Machine-learning estimates for real and hypothetical materials.

Formula & Symmetry & System & Method & Ionization potential [eV] \\
\hline
Zn₅TeS₄ & Immm & (011) surface & ML-r2SCAN & 5.6 \\
BaSrTeO₅ & Pnma & (010) surface & ML-r2SCAN & 4.8 \\
Sr₃Mg₂Sc₂As₂O₅ & I4/mmm & (110) surface & ML-r2SCAN & 3.3 \\
C₆S₃N₆ & P6₃/m & (20-21) surface & ML-r²SCAN+D4 & 6.8 \\